{"formula": "CuMg2Nb2O8", "sg": "C2/c", "xc": "ML-r2SCAN meta-GGA", "electron density of states mass [m_e]": 8.0}